formula & symmetry & case & method & remark & acceptor level (0/-) above E$_v$ [eV] \\
\hline
lead zirconate titanate 50/50 (Pb$_2$ZrTiO$_6$) & R3m & vanadium incorporated on the zirconium sublattice & ML-r²SCAN with HSE06 band edges & further charges may be stable & 2.48 \\